ML estimates for materials that may not exist:

Task: estimate the ML-r²SCAN result for the (010) surface of AlMo4N5 in P21212.
Answer: E_surf 2.43 J/m²